Predictions of a model fitted to DFT for known or invented materials:

Crystal	Functional	Remark	Density [g/cm³]
a-AlBON (27 at.% Al, 13.9 at.% B, 54.3 at.% O and 4.7 at.% N)	ML-r2SCAN+rVV10	a learned potential made the glass	2.79
a-Se-Ge-Sn (23 at.% Ge and 18 at.% Sn, balance Se)	ML-r2SCAN+rVV10	a learned potential made the glass	4.86
amorphous magnesium niobium hafnium titanium oxide (Mg₀.₃₂Nb₀.₂₉Hf₀.₂₁Ti₀.₁₈O₁.₈₂₅)	ML-r2SCAN+rVV10	a learned potential made the glass	5.36
a-ZrNbON (26.8 at.% Zr, 9.9 at.% Nb, 33.6 at.% O and 29.8 at.% N)	ML-r2SCAN+rVV10	a learned potential made the glass	5.57
a-Hf-As-Se (31 at.% As and 29 at.% Se, balance Hf)	ML-r2SCAN+rVV10	a learned potential made the glass	9.00
amorphous Si77W14P9	ML-r²SCAN	a learned potential made the glass	5.24
amorphous Sn65Ge22Se13 oxide	ML-r2SCAN+rVV10	a learned potential made the glass	5.75
amorphous scandium zirconium silicon oxide (Sc₀.₅₆Zr₀.₃₆Si₀.₀₈O₁.₇₂)	ML-r2SCAN+rVV10	a learned potential made the glass	4.40
amorphous tantalum hafnium titanium oxide (Ta₀.₆₅Hf₀.₁₈Ti₀.₁₇O₂.₃₂₅)	ML-r2SCAN+rVV10	a learned potential made the glass	7.38
amorphous zinc tantalum aluminum oxide (Zn₀.₇₆Ta₀.₁₄Al₀.₁O₁.₂₆)	ML-r2SCAN+rVV10	a learned potential made the glass	5.98
amorphous niobium titanium scandium silicon oxide (Nb₀.₄₅Ti₀.₃₃Sc₀.₁₅Si₀.₀₇O₂.₁₅)	ML-r2SCAN+rVV10	a learned potential made the glass	4.14
amorphous zinc tin hafnium oxide (Zn₀.₇₇Sn₀.₁₆Hf₀.₀₇O₁.₂₃)	ML-r2SCAN+rVV10	a learned potential made the glass	6.25
a-BSiON (45.1 at.% B, 2.4 at.% Si, 12.6 at.% O and 39.9 at.% N)	ML-r2SCAN+rVV10	a learned potential made the glass	2.35
a-La-Y-O (cation ratio La:Y = 70:30)	ML-r2SCAN+rVV10	a learned potential made the glass	5.88
amorphous tantalum aluminum oxide (Ta₀.₅₄Al₀.₄₆O₂.₀₄)	ML-r2SCAN+rVV10	a learned potential made the glass	6.10
amorphous Mo47As33Pb20 oxide	ML-r2SCAN+rVV10	a learned potential made the glass	5.36
amorphous silicon aluminum oxide (Si₀.₇₄Al₀.₂₆O₁.₈₇)	ML-r2SCAN+rVV10	a learned potential made the glass	2.33
a-Ge-Si-Ga (28 at.% Si and 17 at.% Ga, balance Ge)	ML-r2SCAN+rVV10	a learned potential made the glass	4.86
a-AlHfON (40.8 at.% Al, 6.6 at.% Hf, 8.9 at.% O and 43.7 at.% N)	ML-r2SCAN+rVV10	a learned potential made the glass	4.38
amorphous 86.2SiO₂–10.5Ta₂O₅–3.3HfO₂ (mol%)	ML-r2SCAN+rVV10	a learned potential made the glass	3.42
amorphous Hf-doped TiO₂ (10 cation % Hf)	ML-r2SCAN+rVV10	a learned potential made the glass	4.56
amorphous titanium silicon niobium oxide (Ti₀.₇₉Si₀.₁₄Nb₀.₀₇O₂.₀₃₅)	ML-r2SCAN+rVV10	a learned potential made the glass	3.71
amorphous Zr64La20P16 oxide	ML-r2SCAN+rVV10	a learned potential made the glass	5.19
amorphous Zn50In37Ge7Ga6 oxide	ML-r2SCAN+rVV10	a learned potential made the glass	6.04
a-Se-As (33 at.% As, balance Se)	ML-r2SCAN+rVV10	a learned potential made the glass	4.38
a-FeSi₄	ML-r²SCAN	a learned potential made the glass	4.28
amorphous hafnium zinc gallium oxide (Hf₀.₇₃Zn₀.₁₉Ga₀.₀₈O₁.₇₇)	ML-r2SCAN+rVV10	a learned potential made the glass	8.70
a-HfMgON (34.1 at.% Hf, 3 at.% Mg, 46.6 at.% O and 16.4 at.% N)	ML-r2SCAN+rVV10	a learned potential made the glass	9.51
a-SiAlBON (16 at.% Si, 15.1 at.% Al, 9.8 at.% B, 38.4 at.% O and 20.7 at.% N)	ML-r2SCAN+rVV10	a learned potential made the glass	2.68
amorphous Ag oxynitride with 26% N	ML-r2SCAN+rVV10	a learned potential made the glass	7.76
amorphous Fe74B11Si10P5	ML-r²SCAN	a learned potential made the glass	7.00
Fe-Zr-Ni-Al amorphous alloy (23 at.% Zr, 20 at.% Ni and 5 at.% Al, balance Fe)	ML-r²SCAN	a learned potential made the glass	7.38